Surrogate-model predictions

When a HfSiS(001) contact on LiBr(100) is calculated with ML-r²SCAN+rVV10 with HSE06 band edges (remark: this method failed a lab check), the barrier height ΦBn is 3.86 eV.

When P63/mmc RhTe(10-11) on Immm Rb2PtS2(011) is calculated with ML-r²SCAN+rVV10 with HSE06 band edges (remark: this method failed a lab check), the barrier height ΦBn is 1.53 eV.

We ran ML-r²SCAN+rVV10 with HSE06 band edges on a TaSb2(001) contact on InP(110) (remark: this method failed a lab check) and found that its barrier height ΦBn is 0.54 eV.

When a Pt(111) contact on KMgF3(100), lattice match 2 is calculated with ML-r²SCAN+rVV10 with HSE06 band edges (remark: this method failed a lab check), the barrier height ΦBn is 5.34 eV.

We ran ML-r²SCAN+rVV10 with HSE06 band edges on I4/mcm Hf2Si(101) on F-43m AlSb(110) (remark: this method failed a lab check) and found that its barrier height ΦBn is 0.95 eV.

We ran ML-r²SCAN+rVV10 with HSE06 band edges on Pbcn W2C(101) on P-3m1 MgBr2(0001) (remark: this method failed a lab check) and found that its barrier height ΦBn is 0.77 eV.

When an Al(100) contact on CuInS2(110) is calculated with ML-r²SCAN+rVV10 with HSE06 band edges (remark: this method failed a lab check), the barrier height ΦBn is 0.02 eV.

When a CuTe(001) contact on InP(110) is calculated with ML-r²SCAN+rVV10 with HSE06 band edges (remark: this method failed a lab check), the barrier height ΦBn is 0.69 eV.

When a WB2(0001) contact on CdSnP2(100) is calculated with ML-r²SCAN+rVV10 with HSE06 band edges (remark: this method failed a lab check), the barrier height ΦBn is 0.53 eV.

We ran ML-r²SCAN+rVV10 with HSE06 band edges on a Ta2N(10-10) contact on SrCaSn(001) (remark: this method failed a lab check) and found that its barrier height ΦBn is 0.50 eV.

When a Ta2C(01-11) contact on Ag2BaSnSe4(100) is calculated with ML-r²SCAN+rVV10 with HSE06 band edges (remark: this method failed a lab check), the barrier height ΦBn is 0.81 eV.

When an Ir(100) contact on HfS2(0001) is calculated with ML-r²SCAN+rVV10 with HSE06 band edges (remark: this method failed a lab check), the barrier height ΦBn is 0.33 eV.